Estimated by a model fitted to DFT

1. TiAl-terminated Ti₃AlC (111) covered by Zr (0001): ML-predicted r2SCAN+rVV10 (remark: this method has passed no lab check, and failed one on pairs that react) work of separation 3.82 J/m²
2. monoclinic MoO₂ (100) on top of cubic YZn (111): ML-predicted r2SCAN+rVV10 work of separation 2.42 J/m²
3. Pt-terminated PtCoO₂ (0001) covered by Nb (110): ML-predicted r2SCAN+rVV10 (remark: this method has passed no lab check, and failed one on pairs that react) work of separation 6.67 J/m²
4. cubic LaTe (100) on top of orthorhombic GeAsSe (001): ML-predicted r2SCAN+rVV10 (remark: this method failed a lab check: work of separation) work of separation 0.99 J/m²
5. Cmcm HfGe2(010) on P63/mmc Nb4AlC3(0001): ML-predicted r2SCAN+rVV10 work of separation 4.29 J/m²
6. fcc Pd (111) on top of cubic Fe₃O₄ (111): ML-predicted r2SCAN+rVV10 work of separation 3.46 J/m²
7. Pm-3m ZrRh3(110) on R-3m SrCN2(01-12): ML-predicted r2SCAN+rVV10 (remark: this method failed a lab check: work of separation) work of separation 1.7 J/m²
8. orthorhombic YSi (010) on top of cubic Si (100): ML-predicted r2SCAN+rVV10 (remark: this method failed a lab check: work of separation) work of separation 1.91 J/m²